Estimates, from a fitted model

For each compound: ML-estimated bandgap [electronvolts]; ML-estimated average volume per atom [Å³]; ML-estimated heat of formation [eV/atom]; ML-estimated ε_∞
Cs2HgSe8Si3 [P21/c] = 2.40 31 -0.82 4.96
Mg10Ge3Se18H4 = 2.35 23 -0.90 5.1
Bi2SeS2 [#166] = 0.49 27 -0.32 17.7
cesium tetrabromogallate = 4.68 37 -1.50 2.87
Li0.5Zn0.42In0.58Ge1.5Se3 = 1.72 24 -0.56 8.8
ScAl3SiC4 = 1.64 11.5 -0.44 8.2
Zn3C6N10 = 4.60 13.7 0.09 3.08
OsSb1.9P0.1 [Pnnm] = 0.32 21 -0.09 18.1